Surrogate-model predictions

| Compound | Functional | Remark | Work of separation W<sub>sep</sub> [J/m2] |
|---|---|---|---|
| Co (111) (Fm-3m) on a La<sub>2</sub>O<sub>3</sub> (01-11) (P-3m1) substrate | ML-predicted r2SCAN+rVV10 | this method failed a lab check: work of separation | 1.33 |
| Pm-3m Ti3AlC(100) on R-3m GaGeTe(0001) | ML-predicted r2SCAN+rVV10 | this method failed a lab check: work of separation | 0.99 |
| LiOH (001) (P4/nmm) on an Ag<sub>2</sub>SeO<sub>4</sub> (011) (Fddd) substrate | ML-predicted r2SCAN+rVV10 | - | 0.4 |
| ErAs (100) (Fm-3m) on a VB (111) (Cmcm) substrate | ML-predicted r2SCAN+rVV10 | - | 2.31 |
| NbRh<sub>3</sub> (100) (Pm-3m) on a TiIr<sub>3</sub> (100) (Pm-3m) substrate | ML-predicted r2SCAN+rVV10 | - | 7.38 |
| NbC (100) (Fm-3m) on a Pt<sub>2</sub>Si (112) (I4/mmm) substrate | ML-predicted r2SCAN+rVV10 | - | 2.01 |
| Al<sub>3</sub>Sc (111)/W-ended tungsten carbide-structured WC (0001) | ML-predicted r2SCAN+rVV10 | this method has passed no lab check, and failed one on pairs that react | 4.02 |
| R-3m KPrTe2(10-14) on F-43m ZnSe(110) | ML-predicted r2SCAN+rVV10 | - | 0.31 |
| TbAs (100) (Fm-3m) on a Ba<sub>2</sub>ZnO<sub>3</sub> (001) (C2/c) substrate | ML-predicted r2SCAN+rVV10 | this method failed a lab check: work of separation | 0.97 |
| Rh (110) (Fm-3m) on a MgF<sub>2</sub> (100) (P4<sub>2</sub>/mnm) substrate | ML-predicted r2SCAN+rVV10 | this method failed a lab check: work of separation | 0.5 |
| YGe<sub>3</sub> (010) (Cmcm) on a GaP (110) (F-43m) substrate | ML-predicted r2SCAN+rVV10 | this method failed a lab check: work of separation | 1.69 |
| Cm ScAl3N4(010) [wurtzite (11-20)] on Pnma NaMgF3(010) | ML-predicted r2SCAN+rVV10 | - | 1.95 |
| RbAgO (101) (I4/mmm) on a BiO<sub>2</sub> (100) (C2/c) substrate | ML-predicted r2SCAN+rVV10 | - | 0.86 |
| CdSe (0001)B (P6<sub>3</sub>mc) on a GeTe (111) (Fm-3m) substrate | ML-predicted r2SCAN+rVV10 | - | 0.86 |
| Ti<sub>3</sub>B<sub>4</sub> (001) (Immm) on a TiSb<sub>2</sub> (110) (I4/mcm) substrate | ML-predicted r2SCAN+rVV10 | - | 2.46 |
| RuO<sub>2</sub> (110) (P4<sub>2</sub>/mnm) on a K<sub>3</sub>OI (110) (Pm-3m) substrate | ML-predicted r2SCAN+rVV10 | this method failed a lab check: work of separation | 0.7 |
| RuAl (110)/rutile-structured OsO<sub>2</sub> (101) | ML-predicted r2SCAN+rVV10 | this method has passed no lab check, and failed one on pairs that react | 3.21 |
| V<sub>3</sub>Ge (110) (Pm-3n) on a PdGa (110) (P2<sub>1</sub>3) substrate | ML-predicted r2SCAN+rVV10 | - | 4.73 |
| Sn (101) (I4<sub>1</sub>/amd) on a K<sub>2</sub>Se<sub>3</sub> (110) (Cmc2<sub>1</sub>) substrate | ML-predicted r2SCAN+rVV10 | this method failed a lab check: work of separation | 0.45 |
| P-3m1 ZrSe2(0001) on C2/m Sc2Si2O7(110) | ML-predicted r2SCAN+rVV10 | - | 0.32 |
| Ti<sub>3</sub>SiC<sub>2</sub> (0001) (P6<sub>3</sub>/mmc) on a CuInO<sub>2</sub> (11-20) (R-3m) substrate | ML-predicted r2SCAN+rVV10 | this method failed a lab check: work of separation | 4.31 |
| W<sub>2</sub>B (211) (I4/mcm) on a MoP (10-11) (P-6m2) substrate | ML-predicted r2SCAN+rVV10 | - | 4.52 |
| SrGa<sub>4</sub>O<sub>7</sub> (100) (C2/c) on a CsPbBr<sub>3</sub> (100) (Pm-3m) substrate | ML-predicted r2SCAN+rVV10 | - | 0.97 |
| Sc<sub>4</sub>C<sub>3</sub> (110) (I-43d) on a Cs<sub>2</sub>GeF<sub>6</sub> (110) (Fm-3m) substrate | ML-predicted r2SCAN+rVV10 | - | 0.91 |
| FePt (001) (P4/mmm) on a NbGa<sub>3</sub> (112) (I4/mmm) substrate | ML-predicted r2SCAN+rVV10 | - | 4.01 |
| PdTe (10-11) (P6<sub>3</sub>/mmc) on a ScSi (010) (Cmcm) substrate | ML-predicted r2SCAN+rVV10 | - | 2.49 |
| Co (100) (Fm-3m) on an ErMg (110) (Pm-3m) substrate | ML-predicted r2SCAN+rVV10 | - | 3.29 |
| P6/mmm MgB2(10-10) on R-3m Bi(01-12) | ML-predicted r2SCAN+rVV10 | - | 1.2 |
| Ni<sub>3</sub>Si (111) (Pm-3m) on an Ar (111) (Fm-3m) substrate | ML-predicted r2SCAN+rVV10 | this method failed a lab check: work of separation | 0.23 |
| Fe (110) (Im-3m) on a PbSe (110) (Fm-3m) substrate | ML-predicted r2SCAN+rVV10 | this method failed a lab check: work of separation | 1.79 |
| Hf<sub>3</sub>AlN (010) (Cmcm) on a CoPt (100) (P4/mmm) substrate | ML-predicted r2SCAN+rVV10 | - | 4.85 |
| GaAs (110) (F-43m) on a KZnF<sub>3</sub> (100) (Pm-3m) substrate | ML-predicted r2SCAN+rVV10 | - | 0.59 |